Estimates for ideal, clean interfaces

When I-42d CuInTe2(103) on R-3m Ba3Nb2O8(01-15) is calculated with ML-r²SCAN+rVV10, the separation work is 0.7 J/m^2.
We ran ML-r²SCAN+rVV10 on BiInO3(110) on LiF(100) and found that its separation work is 0.3 J/m^2.
We ran ML-r²SCAN+rVV10 on TiN(100) on CaAg(111) and found that its separation work is 1.1 J/m^2.
We ran ML-r²SCAN+rVV10 on BaS(100) on ZnGa2S4(100) and found that its separation work is 0.3 J/m^2.
When P6/mmm HfB2(11-20) on P4/nmm Ta2Se(001) is calculated with ML-r²SCAN+rVV10, the separation work is 1.1 J/m^2.
We ran ML-r²SCAN+rVV10 on Fm-3m Pt(111) on R-3 ZnPdF6(01-12) (remark: this method failed a lab check: work of separation) and found that its separation work is 1 J/m^2.
We ran ML-r²SCAN+rVV10 on P63/mmc Ti2GaN(0001) on Pm-3m HfRu(111) and found that its separation work is 4.9 J/m^2.
When Ar(100) on Ge2As2Te5(0001) is calculated with ML-r²SCAN+rVV10, the separation work is 0.2 J/m^2.
When Co2MnGa(100) on HfTe3(001) is calculated with ML-r²SCAN+rVV10, the separation work is 1.8 J/m^2.
We ran ML-r²SCAN+rVV10 on HfS3(001) on RbBr(110) and found that its separation work is 0.3 J/m^2.
We ran ML-r²SCAN+rVV10 on Fd-3m MgCu2(100) on I4/mcm Nb5Si3(100) and found that its separation work is 3.2 J/m^2.
When B6P(10-11) on MnO2(100) is calculated with ML-r²SCAN+rVV10, the separation work is 3.3 J/m^2.